Estimated by a model fitted to DFT

Crystal; Functional; Remark; Work of separation [J/m²]
hexagonal CdSe (10-10)/hexagonal MnTe (0001); estimated r2SCAN+rVV10; -; 0.69
Os (0001)/Sn-terminated CaSnO₃ (010); estimated r2SCAN+rVV10; this method failed a lab check: a work of adhesion's change between two substrates; 2.17
P63mc GaN(10-10) on F-43m YPtSb(110); estimated r2SCAN+rVV10; -; 1.43
face-centered cubic Ni (111)/cubic Ca₃SnO (100); estimated r2SCAN+rVV10; this method failed a lab check: work of separation; 1.29
Rh(111) on MgO(001) (rock salt structure); estimated r2SCAN+rVV10; this method failed a lab check: a work of adhesion's change between two substrates; 1.07
Ga (010)/TaB (101); estimated r2SCAN+rVV10; this method has passed no lab check, and failed one on pairs that react; 2.85
P63/mmc PtSn(10-10) on P-3m1 CaCd2P2(10-11); estimated r2SCAN+rVV10; this method failed a lab check: work of separation; 1
δ-Ni₂Si (001)/cubic YPd₃ (111); estimated r2SCAN+rVV10; -; 3.5